Calculated results with some random noise added

Q: What does approximate HSE06 give for the (Zn_{Al}–La_{Al}) defect complex in alpha-alumina in R-3c?
A: The charge-state transition level (+/0) under the CBM is 7.47 eV.

Q: What does approximate HSE06 give for the (S_{O}–N_{O}) defect complex in monoclinic hafnium oxide in P2_1/c (remark: N_O–S_O(+5) may not be converged; the host may rearrange around N_O(+3); a level of N_O–S_O may be missing)?
A: The pairing energy (positive = bound) for (N_{O}–S_{O}) (q = +5) formed from N_{O} (q = +3) + S_{O} (q = +2) is 2.06 eV.

Task: estimate the approximate r2SCAN result for Sn hopping between interstitial positions in gallium nitride (GaN) in P6_3mc (wurtzite, q=+4) (remark: In r2SCAN a form with the displaced host atom further from the guest, or the host further rearranged, lies up to 0.5 eV below the lowest compact form).
Answer: barrier to migration along the (0 0 1) plane 2.04 eV

Q: What does approximate r2SCAN give for Fe hopping between interstitial positions in HZO (HfZrO4) in Pc (ordered ferroelectric, q=+3, unpaired electrons: 1) (remark: If the spin changes on the way, to 3 unpaired electrons, the barrier in r2SCAN in the smaller cell could be as low as 2.37 eV; If the spin changes on the way, to 5 unpaired electrons, the barrier in r2SCAN could be as low as 2.23 eV; If the spin changes on the way, to 5 unpaired electrons, the barrier in HSE06 could be as low as 2.06 eV)?
A: The migration energy barrier along the [1 0 0] direction is 3.2 eV.

Q: What does approximate HSE06 give for the (Ca_{Al}–Ca_{Al}) defect complex in wurtzite aluminum nitride in P6_3mc?
A: The charge-state transition level (+/0) referenced to the VBM is 0.99 eV.